Estimated by a model fitted to DFT

diamond cubic elemental silicon, lithium interstitial neighboring a substitutional boron atom by ML-predicted hybrid DFT (HSE06) → binding energy (positive if they attract) (between neutral defects) 1.48 eV
monoclinic hafnium dioxide (space group P2_1/c, No. 14), oxygen vacancy neighboring a boron atom occupying a hafnium lattice site by ML-predicted hybrid DFT (HSE06) → binding energy (positive if they attract) (B_Hf(-2) + v_O(0) → B_Hf–v_O(-2)) 0.9 eV
rock-salt titanium(III) nitride (space group Fm-3m, No. 225), migration of the W(N)–V(N) pair by ML-predicted DFT (r2SCAN) → migration barrier 3.78 eV
4H-SiC (space group P63mc), Cl on C's site next to Na on C's site by ML-estimated hybrid DFT (HSE06) (remark: shallow levels aren't counted) → transition level above valence band (+1/0) 2.38 eV
ZnO (space group P63mc), Ru migration by the interstitial mechanism, wurtzite, charge +4 by surrogate DFT (r2SCAN) → migration barrier 1.54 eV
monoclinic zirconium oxide (space group P2_1/c, No. 14), migration of the C(O)–V(O) pair, +2 charge state by ML-predicted hybrid DFT (HSE06) → migration barrier 2.29 eV
rutile tin(IV) oxide, magnesium atom occupying a tin lattice site neighboring a calcium atom occupying a tin lattice site by ML-estimated hybrid DFT (HSE06) → binding energy (positive if they attract) (Ca_Sn(-1) + Mg_Sn(0) → Ca_Sn–Mg_Sn(-1)) 1.52 eV
molybdenite (molybdenum(IV) sulfide) (space group P6_3/mmc, No. 194), silicon atom occupying a molybdenum lattice site neighboring a calcium atom occupying a molybdenum lattice site by ML-estimated hybrid DFT (HSE06) → binding energy (positive if they attract) (Ca_Mo(-1) + Si_Mo(0) → Ca_Mo–Si_Mo(-1)) 1.06 eV
GaAs (space group F-43m), Lu migration by the vacancy mechanism, zinc-blende, on Ga's site, paired with a vacancy of Ga, charge -3 by surrogate DFT (r2SCAN) → migration barrier 2.23 eV
alpha-aluminium oxide (space group R-3c, No. 167), iron interstitial neighboring a gallium atom occupying an oxygen lattice site by surrogate hybrid DFT (HSE06) (remark: shallow levels aren't counted) → transition level above valence band (+1/0) 4.34 eV
c-indium sesquioxide, oxygen vacancy neighboring a sulfur atom occupying an oxygen lattice site by ML-estimated hybrid DFT (HSE06) (remark: shallow levels aren't counted) → transition level below conduction band (+4/+2) 1.65 eV
hafnium zirconate (space group Pc, No. 7), nitrogen atom occupying an oxygen lattice site neighboring a magnesium atom occupying a zirconium lattice site, ordered mixed crystal by ML-hybrid DFT (HSE06) → binding energy (positive if they attract) (Fermi level at the host's own trapped hole's level) 1.16 eV
carbon (space group Fd-3m, No. 227), beryllium interstitial neighboring a substitutional arsenic atom by surrogate hybrid DFT (HSE06) → binding energy (positive if they attract) (Fermi level at the conduction band's bottom) 1.04 eV
AlN (space group P63mc), Ta migration by the interstitial mechanism, wurtzite, charge +3 by estimated hybrid DFT (HSE06) → migration barrier 1.72 eV
gallium(III) antimonide-I, yttrium atom occupying a gallium lattice site neighboring a niobium atom occupying a gallium lattice site by estimated hybrid DFT (HSE06) → binding energy (positive if they attract) (Fermi level at the valence band's top) 0.05 eV
indium gallium zinc oxide (space group P2/m, No. 10), zinc vacancy neighboring an iodine atom occupying an oxygen lattice site, ordered mixed crystal by surrogate hybrid DFT (HSE06) (remark: shallow levels aren't counted) → transition level above valence band (+3/+1) 0.9 eV
rutile (titanium(IV) oxide), nitrogen interstitial neighboring a beryllium atom occupying a titanium lattice site by ML-predicted hybrid DFT (HSE06) → binding energy (positive if they attract) (Be_Ti(-2) + N_i(+1) → Be_Ti–N_i(-1)) 0.83 eV
wurtzite gallium mononitride (space group P6_3mc, No. 186), oxygen atom occupying a nitrogen lattice site neighboring an iodine atom occupying a nitrogen lattice site by ML-predicted hybrid DFT (HSE06) → binding energy (positive if they attract) (I_N(0) + O_N(+1) → I_N–O_N(+1)) 0.32 eV
CaF2 (space group Fm-3m), Cr migration by the interstitial mechanism, fluorite-type, charge 0 by ML-estimated DFT (r2SCAN) → migration barrier 1.1 eV
β-trisilicon tetranitride, silicon vacancy neighboring a lanthanum atom occupying a silicon lattice site by estimated hybrid DFT (HSE06) → binding energy (positive if they attract) (La_Si(-1) + v_Si(-2) → La_Si–v_Si(-3)) 1.02 eV
zircon-type hafnium(IV) silicate, oxygen vacancy neighboring a magnesium atom occupying a silicon lattice site by surrogate hybrid DFT (HSE06) → binding energy (positive if they attract) (Fermi level at the valence band's top) 1.04 eV
zirconium(IV) silicate (space group I4_1/amd, No. 141), manganese atom occupying a silicon lattice site neighboring a barium atom occupying a zirconium lattice site by ML-estimated hybrid DFT (HSE06) (remark: shallow levels aren't counted) → transition level above valence band (-3/-4) 4.9 eV
ZB indium monophosphide, carbon atom occupying a phosphorus lattice site neighboring an arsenic atom occupying an indium lattice site by ML-hybrid DFT (HSE06) → binding energy (positive if they attract) (Fermi level at the valence band's top) 0.93 eV
bixbyite scandium(III) oxide (space group Ia-3, No. 206), zirconium interstitial migration, neutral by ML-predicted DFT (r2SCAN) → migration barrier 1.94 eV
hexagonal lanthanum(III) oxide, sodium interstitial neighboring a lanthanum vacancy by estimated hybrid DFT (HSE06) (remark: shallow levels aren't counted) → transition level above valence band (+1/0) 0.81 eV
zinc-blende SiGe (space group F-43m), P on Ge's site next to Sn on Si's site, an ordered alloy by estimated hybrid DFT (HSE06) → binding energy (positive if they attract) (between neutral defects) 0.29 eV
cubic BAs (space group F-43m), P on B's site next to Si on As's site by estimated hybrid DFT (HSE06) (remark: shallow levels aren't counted) → transition level above valence band (0/-1) 1.82 eV
rhombohedral perovskite lanthanum aluminum oxide, zinc atom occupying a lanthanum lattice site neighboring a magnesium atom occupying a lanthanum lattice site by ML-estimated hybrid DFT (HSE06) (remark: shallow levels aren't counted) → transition level above valence band (-2/-4) 5.17 eV
tetragonal tin(II) oxide (space group P4/nmm, No. 129), migration of the C(O)–V(O) pair, +2 charge state by estimated DFT (r2SCAN) → migration barrier 1.85 eV
ceria (cerium(IV) oxide), nitrogen interstitial neighboring a fluorine atom occupying an oxygen lattice site by surrogate hybrid DFT (HSE06) (remark: shallow levels aren't counted) → transition level below conduction band (+2/0) 1.54 eV
beta-Ga2O3 (space group C2/m), Fe on Ga's site next to interstitial F by estimated hybrid DFT (HSE06) → binding energy (positive if they attract) (Fe_Ga(0) + F_i(-1) → Fe_Ga–F_i(-1)) 0.14 eV